TaWSeS3 (Pm), (10-1) surface
functional: ML-r2SCAN+rVV10
WF: 5.52 eV

ZrO2–crystalline MoNbN2 interface, with 4.5 interfacial O atoms per nm²
functional: ML-r²SCAN
remark: a learned potential made the glass; this method failed a lab check
EWF: 4.81 eV

KNiF3 (P63/mmc)
functional: ML-r2SCAN+U
remark: without LO-TO splitting
top zone-centre optical mode: 514 cm-1

Ca2CdSi2GeP6 (P2/c)
functional: ML-r2SCAN+rVV10
formation energy from the elements: -0.57 eV/atom

Cs16Be3GaBi4As4 (P1, #1)
functional: ML-r2SCAN+rVV10
effective mass of a hole (m*_h): 4.4 mₑ

AlC2P (I-42d)
functional: ML-HSE
estimated energy band gap: 2.32 eV

bilayer VSe2Cl2
functional: ML-r2SCAN+rVV10
remark: this method failed a lab check
separation energy per unit area: 0.232 J m-2

BaHf0.75Ge0.25O3/La0.5Bi0.5In0.5Lu0.5O3 heterojunction on PrScO3(001)
functional: an ML model of a dielectric-dependent hybrid + spin-orbit coupling
remark: this method failed a lab check
conduction band offset ΔE_c (positive if lower in the first layer): -0.62 eV